Estimates for ideal, clean interfaces

- LaCuO2(01-12) [R-3m] covered by MoS2(0001) [P6_3/mmc]: ML-estimated r2SCAN+rVV10 work of separation 0.45 J/m²
- ScGe2(021) [Cmcm] covered by Hf(10-10) [P6_3/mmc]: ML-estimated r2SCAN+rVV10 work of separation 3.36 J/m²
- Fm-3m Cu(100) on I4/mcm CoSn2(110): ML-estimated r2SCAN+rVV10 work of separation 2.23 J/m²
- Ti(0001) [P6_3/mmc] covered by ScSe(100) [Fm-3m]: ML-estimated r2SCAN+rVV10 work of separation 2.27 J/m²
- Mo5Si3(110) [I4/mcm] covered by TaSi2(0001) [P6_422]: ML-estimated r2SCAN+rVV10 work of separation 4.48 J/m²
- Ir(001) bonded to CuAl2-structured Ta2B(101): ML-estimated r2SCAN+rVV10 (remark: this method has passed no lab check, and failed one on pairs that react) work of separation 6.16 J/m²
- Fm-3m Ag(100) on Fd-3m MgRh2O4(110): ML-estimated r2SCAN+rVV10 (remark: this method failed a lab check: work of separation) work of separation 2.09 J/m²
- Al4C3(0001) [R-3m] covered by Re(10-11) [P6_3/mmc]: ML-estimated r2SCAN+rVV10 (remark: this method failed a lab check: work of separation) work of separation 2.51 J/m²
- HfH2(112) [I4/mmm] covered by AuZn(110) [Pm-3m]: ML-estimated r2SCAN+rVV10 work of separation 2.39 J/m²
- LuRh2(100) [Fd-3m] covered by LaSb(100) [Fm-3m]: ML-estimated r2SCAN+rVV10 work of separation 2.12 J/m²
- TaS2(0001) [P6_3/mmc] covered by Li(110) [Im-3m]: ML-estimated r2SCAN+rVV10 work of separation 2.56 J/m²
- RuAl(110) bonded to Ru-terminated caesium chloride-structured RuSi(111): ML-estimated r2SCAN+rVV10 (remark: this method has passed no lab check, and failed one on pairs that react) work of separation 3.77 J/m²
- Nb3Au(100) [Pm-3n] covered by TaAs(001) [I4_1md]: ML-estimated r2SCAN+rVV10 work of separation 4.15 J/m²
- P4mm PbTiO3(100) on Fm-3m CaO(100): ML-estimated r2SCAN+rVV10 work of separation 1.08 J/m²
- I4/m Ti5Te4(100) on Fd-3m C(110): ML-estimated r2SCAN+rVV10 (remark: this method failed a lab check: work of separation) work of separation 1.86 J/m²
- GaN(10-10) [P6_3mc] covered by CsCuO(100) [Cmcm]: ML-estimated r2SCAN+rVV10 work of separation 0.98 J/m²